Values estimated by a neural network for real and hypothetical materials (not calculations):

With ML-hybrid DFT (HSE06), we obtain for Pr$_{4}$Nb$_{5}$Si$_{4}$O$_{22}$ (C2/m) (remark: 4f levels left out) an estimated band gap of 0.83 eV. Calculations on K$_{3}$LiU$_{3}$S$_{8}$ (R$\bar{3}$m) with ML-hybrid DFT (HSE06) yield an estimated band gap of 2.25 eV. With ML-hybrid DFT (HSE06), we obtain for BaCa$_{2}$MoN$_{4}$ (Pmn2$_{1}$) an estimated band gap of 3.42 eV. Calculations on Sr5Be2Zn3S10 (C2/c) with ML-hybrid DFT (HSE06) yield an estimated band gap of 3.76 eV. Calculations on HgSiSb$_{2}$ (P$\bar{4}$2c) with ML-DD-RSH-CAM with spin-orbit coupling yield an estimated band gap of 0.07 eV. Calculations on Sr$_{4}$SbTe$_{2}$ (I4$_{1}$/amd) with ML-hybrid DFT (HSE06) yield an estimated band gap of 0.00 eV. With ML-hybrid DFT (HSE06), we obtain for euclase (BeAlSiO$_{4}$(OH)) an estimated band gap of 7.80 eV. With ML-hybrid DFT (HSE06), we obtain for PuAm$_{2}$O$_{6}$ (P$\bar{3}$m1) an estimated band gap of 0.00 eV. With ML-hybrid DFT (HSE06), we obtain for C18H28N4O8 (P-1) an estimated band gap of 4.72 eV. Calculations on RbKHgCl$_{4}$ (P2$_{1}$/m) with ML-hybrid DFT (HSE06) yield an estimated band gap of 4.08 eV. With ML-hybrid DFT (HSE06), we obtain for In2Hg2GeBi2 (Pm) an estimated band gap of 0.00 eV. Calculations on C$_{14}$H$_{18}$BrNO$_{3}$S (P$\bar{1}$) with ML-hybrid DFT (HSE06) yield an estimated band gap of 4.76 eV. Calculations on DyBiTe$_{3}$ (Pnma) with ML-DD-RSH-CAM (remark: 4f levels left out) yield an estimated band gap of 1.13 eV. With ML-hybrid DFT (HSE06), we obtain for AgCaF$_{6}$ (I4/mmm) an estimated band gap of 1.88 eV. With ML-hybrid DFT (HSE06), we obtain for Ce$_{8}$Te$_{3}$Se$_{3}$N$_{4}$ (P2$_{1}$2$_{1}$2$_{1}$) an estimated band gap of 1.46 eV. Calculations on NaNiSeSO$_{8}$ (P1) with ML-hybrid DFT (HSE06) yield an estimated band gap of 1.99 eV. With ML-hybrid DFT (HSE06), we obtain for MgNiGe3O8 (P-1) an estimated band gap of 4.05 eV. Calculations on HgZnSn$_{2}$As$_{4}$ (Pc) with ML-HSEsol yield an estimated band gap of 0.19 eV. With ML-hybrid DFT (HSE06), we obtain for K$_{15}$La$_{4}$Sc$_{6}$Sb$_{5}$Te$_{30}$ (C2/m) an estimated band gap of 1.77 eV. With ML-hybrid DFT (HSE06), we obtain for Y3GaS6 (Cc) an estimated band gap of 3.11 eV. With ML-hybrid DFT (HSE06), we obtain for KNa$_{3}$In$_{4}$Se$_{6}$ (C2/m) an estimated band gap of 1.80 eV. With ML-hybrid DFT (HSE06), we obtain for Cd4TeS3 (P213) an estimated band gap of 1.71 eV. With ML-hybrid DFT (HSE06), we obtain for AgBr (F-43m) an estimated band gap of 2.36 eV. With ML-hybrid DFT (HSE06), we obtain for Y2Ca3V3O13 (P-6) an estimated band gap of 2.02 eV. Calculations on K12Rb6Cl5O6F19 (Imm2) with ML-hybrid DFT (HSE06) yield an estimated band gap of 3.69 eV. Calculations on trichlorosulfonium hexachloroantimonate (SbSCl$_{9}$) (P$\bar{1}$) with ML-hybrid DFT (HSE06) yield an estimated band gap of 3.11 eV. With ML-hybrid DFT (HSE06), we obtain for Mn4AsBr5 (C2/m) an estimated band gap of 2.22 eV. With ML-hybrid DFT (HSE06), we obtain for Rb$_{2}$AuCuCl$_{4}$ (Pnnm) an estimated band gap of 3.49 eV. Calculations on La$_{5}$ScSe$_{6}$ (C2/m) with ML-hybrid DFT (HSE06) yield an estimated band gap of 0.00 eV. With ML-hybrid DFT (HSE06), we obtain for CdHCl$_{3}$ (P2$_{1}$/m) an estimated band gap of 5.07 eV. With ML-hybrid DFT (HSE06), we obtain for Li2GaInS4 (P2/c) an estimated band gap of 2.85 eV. Calculations on K2PdSi5S12 (I4/mcm) with ML-hybrid DFT (HSE06) yield an estimated band gap of 2.95 eV.